Estimated by a model fitted to DFT

Fm-3m Al(110) on Cm ScAl3N4(010) [wurtzite (11-20)] was studied in ML-predicted r2SCAN+rVV10 (remark: this method failed a lab check: work of separation), where its interface separation energy equals 1.7 J/m^2. Within ML-predicted r2SCAN+rVV10, orthorhombic YGe (010) deposited on cubic ScPd₃ (110) is found to have an interface separation energy of 3.5 J/m^2. cubic Co₂MnGa (110) deposited on cubic Cs₂PtCl₆ (110) was studied in ML-predicted r2SCAN+rVV10 (remark: this method failed a lab check: work of separation), where its interface separation energy equals 0.8 J/m^2. Ni(111) on NbC(110) (rock salt structure) was studied in ML-predicted r2SCAN+rVV10 (remark: this method has passed no lab check, and failed one on pairs that react), where its work of interfacial separation per unit area equals 4.4 J/m^2. P-3m1 Ge2Sb2Te5(0001) on I4/mmm Bi2O2Se(103) was studied in ML-predicted r2SCAN+rVV10, where its interface separation energy equals 0.4 J/m^2. Within ML-predicted r2SCAN+rVV10, tetragonal Ti₅Se₄ (100) deposited on orthorhombic CaSO₄ (001) (remark: this method failed a lab check: work of separation) is found to have an interface separation energy of 0.3 J/m^2. Within ML-predicted r2SCAN+rVV10, cubic CoSi₂ (110) deposited on perovskite NdRhO₃ (100) (remark: this method failed a lab check: work of separation) is found to have an interface separation energy of 3.1 J/m^2. Within ML-predicted r2SCAN+rVV10, hexagonal Nb₂GaC (0001) deposited on trigonal HfS₂ (0001) (remark: this method failed a lab check: work of separation) is found to have an interface separation energy of 2.2 J/m^2.